Estimates only: a machine-learned model predicted what each named method would give, and no value below is a calculation or measurement. Some random noise has been added.

The ML-predicted hybrid DFT (HSE06) number for the interstitial detachment energy (cost of moving the added interstitial far from the cluster, all species neutral) of the C2V cluster in diamond cubic silicon (Fd-3m) after capturing interstitial zirconium is about 4.87 eV.
We consider a substitutional Sb impurity at the Si site paired with a Cr interstitial in zircon-type ZrSiO$_4$, for which the ML-predicted hybrid DFT (HSE06) complex binding energy for neutral defects (energy released on pairing) is about 0.92 eV.
Next is phosphorus occupying one Si site at the interface between V3Ge and SiGe(110) (remark: an idealized interface), where ML-predicted DFT (r2SCAN) puts the interface segregation energy at -1.44 eV.
Going by ML-predicted DFT (r2SCAN), the segregation energy for one chromium atom in an interstitial position placed at the Pt (fcc)-on-Ge(001) interface (remark: an idealized interface) should be -2.3 eV.
The association energy for neutral pair from neutral constituents (positive means attraction) obtained with ML-predicted hybrid DFT (HSE06) for the Ca–Br complex (Ca_Si–Br_Ge) in zinc blende Si0.5Ge0.5 (#216, ordered arrangement of the alloy atoms) is about 3.3 eV.
Property: sequential binding energy (energy with which the preformed neutral cluster holds one further neutral interstitial); system: the molybdenum interstitial trapped by the Zn3V cluster in Si; ML-predicted hybrid DFT (HSE06) value: 2.3 eV.
Note that the ML-predicted hybrid DFT (HSE06) E_bind (isolated defects minus complex) for neutral pair from neutral constituents for Y on Ge's site next to interstitial vanadium in diamond-cubic Ge (Fd-3m) is about 1.8 eV.
Applied to a single gallium atom replacing Si at an interface site in the a-Ga2O3/Si(001) stack (remark: an idealized interface; a learned potential made the glass), ML-predicted DFT (r2SCAN) gives the segregation energy as about 0.4 eV.
Within ML-predicted r²SCAN+rVV10, the relaxed work of separation (impurity left on the energetically preferred surface) for the Al3Sc(111)/IrO2(110) interface after the addition of a sheet density of 6.7e14 zirconium atoms per cm² (remark: this method has passed no lab check, and failed one on pairs that react) comes to 1.7 J m-2.
With the ML-predicted hybrid DFT (HSE06) functional, the total neutral-cluster binding energy for a vacant site bordered by two Sb and one C in substitutional positions in silicon-I works out to 3.5 eV.
Next is the iron interstitial at the plane of contact between TaSn2 and Si(001) (remark: an idealized interface), where ML-predicted DFT (r2SCAN) puts the segregation energy per atom (most stable interface position minus a position inside the semiconductor) at about -2.0 eV.
When a single scandium interstitial where Zr meets Ge(001) (remark: an idealized interface) is treated with ML-predicted DFT (r2SCAN), the bulk-to-interface transfer energy (dopant energy at the best interface site minus that in the semiconductor) is -3.79 eV.
The ML-predicted hybrid DFT (HSE06) data give the binding energy (neutral defects, > 0 is attractive) for Sr$_{Zn}$-H$_{i}$ in wurtzite ZnO as 0.7 eV.
